Machine-learning estimates, not calculations

Calculations on the Na–vacancy pair moving on the Al sublattice in AlN (q=-5) with ML-r²SCAN yield a migration barrier of 2.54 eV.
With ML-estimated HSE, we obtain for interstitial vanadium diffusion in cuprite Cu<sub>2</sub>O [Pn-3m, No. 224] (q=+5) a migration barrier of 1.01 eV.
Calculations on interstitial Br diffusion in rutile TiO<sub>2</sub> [P4<sub>2</sub>/mnm, No. 136] (q=+3) with ML-r²SCAN yield a migration barrier of 1.16 eV.
Calculations on the Te–vacancy pair moving on the O sublattice in bixbyite In<sub>2</sub>O<sub>3</sub> [Ia-3, No. 206] (q=+2) with ML-r²SCAN yield a migration barrier of 2.58 eV.